| Crystal | Space group | Method | Result |
|---|---|---|---|
| CaMo2O14Sm2Te2 | P-1, #2 | ML-r2SCAN+U | 11 component of the elastic stiffness tensor in Voigt notation 128 GPa |
| AlCoIr9Ni12Si2Y2 | P-4m2, #115 | ML-r2SCAN meta-GGA | Poisson ratio 0.321 |
| Ho2Zn2In | P4/mbm | ML-r2SCAN meta-GGA | intensity reflection coefficient at 633 nm 53.9 % |
| C6Ga5Ti12V | P-62m, #189 | ML-GGA-PBEsol | Fermi-level spin polarization magnitude 3.4 % |
| Ba3Co2Ga8Rh | P4/nmm, #129 | ML-r2SCAN meta-GGA | interband ε2 at 0.5 eV 26.2 |
| Cl4Cs2HfO2 | C2/m, #12 | ML-r2SCAN+U | V/N 28.2 A^3/atom |
| Ag6F8Ni | R-3, #148 | ML-r2SCAN+U | energy distance to the next-lowest conduction band with the same spin orientation 2.30 eV |
| ClI5Rb2Zr | I4mm, #107 | ML-r2SCAN+rVV10 | electron density-of-states effective mass 2.29 m_e |